Surrogate-model predictions

surrogate r²SCAN+rVV10 predicts that P6/mmm AlB2(0001) on P63mc BeO(10-10) (remark: this method failed a lab check: work of separation) has a work of separation per unit area of 0.84 J m-2.
surrogate r²SCAN+rVV10 predicts that a film of zirconium carbide (100) on yttrium diboride (10-11) has a work of separation per unit area of 2.15 J m-2.
surrogate r²SCAN+rVV10 predicts that a film of tungsten carbide (10-10) on rubidium azide (112) (remark: this method failed a lab check: work of separation) has a work of separation per unit area of 0.67 J m-2.
surrogate r²SCAN+rVV10 gives a film of PdCoO2(01-12) on dicobalt boride (101) a work of separation per unit area of 2.71 J m-2.
surrogate r²SCAN+rVV10 gives a film of rhombohedral gallium oxide (0001) on tin diselenide (0001) a work of separation per unit area of 0.35 J m-2.
surrogate r²SCAN+rVV10 predicts that R-3m Sr2NBr(0001) on P3121 Te(10-10) has a work of separation per unit area of 0.16 J m-2.
surrogate r²SCAN+rVV10 gives a film of aluminum(111) on Hf3Ge2(100) a work of separation per unit area of 2.79 J m-2.
surrogate r²SCAN+rVV10 predicts that P-4m2 Si3Ge(110) [diamond structure (100)] on P63/mmc CuAlO2(10-10) has a work of separation per unit area of 1.09 J m-2.
surrogate r²SCAN+rVV10 gives a film of antimony(0001) on Pd2B(101) a work of separation per unit area of 1.26 J m-2.
surrogate r²SCAN+rVV10 predicts that P63/mmc RhTe(10-10) on P-4m2 InGaP2(100) [zincblende (110)] (remark: this method failed a lab check: work of separation) has a work of separation per unit area of 1.32 J m-2.
surrogate r²SCAN+rVV10 predicts that a film of ditungsten boride (101) on InGaSb2(001) [zincblende (100)] (remark: this method failed a lab check: work of separation) has a work of separation per unit area of 2.56 J m-2.
surrogate r²SCAN+rVV10 gives beryllium(0001)/barium sulfate (100) (remark: this method failed a lab check: a work of adhesion's change between two substrates) an interface separation energy of 0.54 J m-2.